Machine-learning estimates, not calculations

Q: What does ML-r2SCAN give for the interstitial Fe atom in charge state 0 in Hf0.5Zr0.5O2 in hafnia's polar orthorhombic form, with Hf and Zr in alternate (001) planes?
A: The rate-limiting migration barrier is 1.52 eV.

Task: estimate the surrogate HSE06 result for substitutional Zr on the C sublattice diffusing with a C vacancy in the 0 charge state in diamond.
Answer: hopping barrier for long-range diffusion 9.59 eV